{"formula": "film of bct In(001) on hexagonal HfB2(10-11), fit 4", "xc": "ML-r2SCAN+rVV10", "remark": "this method failed a lab check", "work of separation per unit area [J/m²]": 1.88}
{"formula": "MgIn2Pb", "sg": "P4/mmm", "case": "(101) surface", "xc": "ML-r2SCAN", "surface energy σ [J/m²]": 0.40}
{"formula": "amorphous Si83Zr17 oxynitride with 31% N", "xc": "ML-r2SCAN with HSE06's shift", "remark": "a learned potential made the glass; this method failed a lab check", "predicted Tauc optical gap [eV]": 4.11}
{"formula": "LuKO2", "sg": "C2/m", "xc": "ML-DD-r2SCANH with spin-orbit coupling", "predicted bandgap energy [eV]": 6.90}
{"formula": "amorphous Hf74H9P17 at 2.346 g/cm³", "xc": "ML-r2SCAN+rVV10", "remark": "a learned potential made the glass", "elastic modulus [GPa]": 129}
{"formula": "Sb2CoMnO6", "sg": "C2/c", "xc": "ML-r2SCAN+U and PBEsol+U", "static εr": 19.5}
{"formula": "Bi2GaCdHf4N2", "sg": "P6_3/mmc", "case": "neutral Cd vacancy defect (Vac_Cd), μ_Cd at the Cd-rich limit", "xc": "ML-PBEsol", "energy of formation [eV]": 0.64}
{"formula": "AgCaSF", "sg": "Pccm", "xc": "ML-r2SCAN", "electron effective mass [m_e]": 0.42}
{"formula": "Ni5Lu2La4O14 (10-11) surface", "sg": "P-62c", "xc": "ML-r2SCAN", "E_vac − E_VBM [eV]": 4.32}
{"formula": "WBeZn2N4", "sg": "I-4", "case": "N vacancy defect (Vac_N)", "xc": "ML-r2SCAN with HSE06 band edges", "remark": "further charges may be stable", "trap level Et − Ev (+/0) [eV]": 2.53}
{"formula": "a-Si18As17Se30S35", "xc": "ML-r2SCAN+D3", "remark": "a learned potential made the glass", "energy of formation (E_form) [eV per atom]": -0.31}
{"formula": "HgNaO (101) surface", "sg": "I4/mmm", "xc": "ML-r2SCAN", "E_vac − E_VBM [eV]": 4.45}